Rough figures, taken from calculations and perturbed at random

α-Al2O3, carbon on the oxygen site paired with a Cu_i interstitial by approximate HSE06 (remark: C_O–Cu_i(+4) may not be converged; the host may rearrange around C_O–Cu_i(+3); a level of C_O–Cu_i may be missing) → depth of the +4/+3 level below the CBM 5.86 eV
bixbyite Sc2O3, single F atom replacing O directly beside a vacancy left by a missing O atom by approximate HSE06 → transition level above valence band (-1/-3) 5.23 eV
diamond cubic Si (Fd-3m), nearest-neighbor pair of interstitial Ni and Ge replacing a Si atom by approximate HSE06 (remark: Ge_Si–Ni_i(+1) is lower with its parts further apart) → binding energy associated with Ge_Si(0) + Ni_i(0) + h⁺ → Ge_Si–Ni_i(+1) 0.12 eV
m-HfO2, Al atom occupying a Hf site paired with an In_Hf substitution by approximate HSE06 (remark: the host may rearrange around Al_Hf–In_Hf(+1); a lower state of Al_Hf–In_Hf(+1) may be missing; the host may rearrange around Al_Hf(+1)) → complex binding energy, Al_Hf(+1) + In_Hf(0) → Al_Hf–In_Hf(+1) 1.41 eV
4H-SiC (P63mc), interstitial C next to interstitial C by approximate HSE06 → binding energy (positive if they attract) (Fermi level at the conduction band's bottom) 3.29 eV
β-Ga2O3, Ga vacancy paired with Ge at a site normally held by Ga at nearest-neighbour distance by approximate HSE06 (remark: the host may rearrange around v_Ga(-2); v_Ga can rearrange into a lower defect) → binding energy with the Fermi level at mid-gap 1.76 eV
wurtzite ZnO, first-neighbour pair formed by a single Ag atom replacing Zn and a single O vacancy by approximate HSE06 → binding energy with pair and constituents neutral 2.37 eV
monoclinic ZrO2 (P21/c), one C atom in place of a host O atom paired with H at an interstitial site at nearest-neighbour distance by approximate HSE06 → binding energy (positive if they attract) (C_O(+2) + H_i(+1) → C_O–H_i(+3)) 0.76 eV